Learned estimates of DFT results for real and hypothetical materials (not simulated directly).

We ran ML-r2SCAN with HSE06 band edges on a v_O center in CuUO4 (space group P2_1/c) (remark: further charges may be stable) and found that its (+/0) level relative to the valence band maximum is 2.31 eV. We ran ML-r2SCAN+rVV10 with HSE06 band edges on the SiGe(110)/Bi2Al4O9(100) heterointerface, fit 2 and found that its valence band step from the substrate to the film is 2.58 eV. We ran ML-r2SCAN+rVV10 on ZnSnAs2(101) grown on YFeO3(110) (remark: this method failed a lab check) and found that its work of separation is 0.91 J m⁻². When amorphous tantalum zirconium oxide (Ta0.63Zr0.37O2.315) is calculated with ML-r2SCAN+rVV10 (remark: a learned potential made the glass), the volumetric mass density is 7.00 g/cc. We ran ML-r2SCAN on Ti5NbZn2 (space group C2/m) and found that its Drude plasma frequency is 2.29 eV. We ran an ML model of a learned potential on amorphous TiMgON (21.8 at.% Ti, 21 at.% Mg, 42.3 at.% O and 14.9 at.% N) and found that its volumetric mass density is 3.87 g/cc. We ran ML-r2SCAN on Zn2TeS (space group I-42d) and found that its modulus of rigidity (G) is 30.0 GPa. We ran ML-r2SCAN+rVV10 on the CuZn(110)/CuAl2-structured Ta2Si(112) interface (remark: this method failed a lab check) and found that its work of separation is 3.34 J m⁻².